Surrogate-model predictions

| formula | space group | case | theory | result |
|---|---|---|---|---|
| zinc-blende ZnS | - | As on S's site next to Sr on Zn's site | ML-predicted HSE06 | charge-conserving binding energy for As_S(0) + Sr_Zn(0) → As_S–Sr_Zn(0) 0.11 eV |
| cuprite Cu2O | - | P in place of one Cu atom beside Ga in place of one O atom | surrogate HSE06 | binding energy when E_F lies at mid-gap 2.14 eV |
| 2H-MoS2 | - | Ca_Mo-Cu_i complex | estimated HSE06 | binding energy (positive if they attract) (Fermi level at the valence band's top) 0.66 eV |
| 4H-SiC | - | Mg on Si's site next to interstitial Na | ML-estimated HSE06 | binding energy, neutral complex from neutral partners 3.38 eV |
| monoclinic ZrO2 | P21/c | complex of the Si_Zr substitutional defect and a single N interstitial at nearest-neighbour separation | surrogate HSE06 | energy lowering upon pairing, Si_Zr(+1) + N_i(+3) + h⁺ → Si_Zr–N_i(+5) 2.29 eV |
| monoclinic HfO2 | - | Ba occupying one Hf site directly beside an extra C atom between lattice sites | ML-estimated HSE06 | binding energy (attraction positive) for Ba_Hf(-2) + C_i(0) → Ba_Hf–C_i(-2) 0.93 eV |
| wurtzite GaN | - | substitutional lithium on the gallium sublattice next to interstitial nitrogen | ML-HSE06 | binding energy for all-neutral constituents 4.07 eV |
| zinc-blende InP | - | nearest-neighbour configuration of the As-on-In substitution and one Mg atom in place of a host In atom | surrogate HSE06 | binding energy for E_F pinned at mid-gap 0.55 eV |
| wurtzite AlN | P63mc | 1NN complex of Ga at a site normally held by N with a single W atom replacing Al | ML-HSE06 | binding energy of the neutral pair 2.95 eV |
| alpha-quartz SiO2 | P3221 | one F atom in an interstitial position and K on the Si sublattice on neighbouring sites | ML-estimated HSE06 | charge-conserving binding energy for K_Si(0) + F_i(0) → K_Si–F_i(0) 2.99 eV |
| alpha-Al2O3 | R-3c | Se on O's site next to interstitial Ni | surrogate HSE06 | binding energy (positive if they attract) (Se_O(0) + Ni_i(+2) → Se_O–Ni_i(+2)) 0.65 eV |
| beta-Ga2O3 | C2/m | Cl_O-Li_Ga complex | estimated HSE06 | stabilization energy of the pair in Cl_O(+1) + Li_Ga(+1) → Cl_O–Li_Ga(+2) 0.79 eV |